Estimated by a model fitted to DFT

## ScSe (100) on top of BaSiN2 (010)
estimated r2SCAN+rVV10 results
remark: this method failed a lab check: work of separation
ideal work of separation (W_sep): 0.38 J m-2

## SrSb2O6 (11-20) on top of CdF2 (110)
estimated r2SCAN+rVV10 results
ideal work of separation (W_sep): 1.36 J m-2

## PrPt2 (100) on top of Sr3Ti2O7 (001)
estimated r2SCAN+rVV10 results
remark: this method failed a lab check: work of separation
ideal work of separation (W_sep): 1.63 J m-2

## HfH2 (112) on top of KLaTe2 (0001)
estimated r2SCAN+rVV10 results
remark: this method failed a lab check: work of separation
ideal work of separation (W_sep): 0.49 J m-2

## Pm-3n V3Sn(110) on Pm-3m CoAl(110)
estimated r2SCAN+rVV10 results
ideal work of separation (W_sep): 4.64 J m-2

## HfB12 (100) on top of NiSi3P4 (100)
estimated r2SCAN+rVV10 results
remark: this method failed a lab check: work of separation
ideal work of separation (W_sep): 2.48 J m-2

## Im-3m Ta(110) on P63/mmc Ru(10-11)
estimated r2SCAN+rVV10 results
ideal work of separation (W_sep): 6.11 J m-2

## Pd3B (110) on top of NaH (100)
estimated r2SCAN+rVV10 results
remark: this method failed a lab check: work of separation
ideal work of separation (W_sep): 1.35 J m-2

## GeO2 (101) (rutile type) covered by Cu (111)
estimated r2SCAN+rVV10 results
remark: this method failed a lab check: a work of adhesion's change between two substrates
separation work: 1.59 J m-2

## Nb3Sn (111) on top of NiTe2 (0001)
estimated r2SCAN+rVV10 results
ideal work of separation (W_sep): 2.46 J m-2

## Ti2O3 (0001) on top of CdCl2 (0001)
estimated r2SCAN+rVV10 results
remark: this method failed a lab check: work of separation
ideal work of separation (W_sep): 0.73 J m-2

## ErMg (111) on top of AlN (0001)A
estimated r2SCAN+rVV10 results
remark: this method failed a lab check: work of separation
ideal work of separation (W_sep): 3.4 J m-2

## Y4C5 (100) on top of ZrSe3 (101)
estimated r2SCAN+rVV10 results
remark: this method failed a lab check: work of separation
ideal work of separation (W_sep): 2.21 J m-2

## IrGe (011) on top of ScAs (100)
estimated r2SCAN+rVV10 results
ideal work of separation (W_sep): 1.37 J m-2

## tetragonal YSi2 (001) on top of SrCaGe (001)
estimated r2SCAN+rVV10 results
remark: this method failed a lab check: work of separation
ideal work of separation (W_sep): 1.33 J m-2

## Pnnm RuSb2(110) on Fm-3m Cs2GeF6(110)
estimated r2SCAN+rVV10 results
ideal work of separation (W_sep): 0.36 J m-2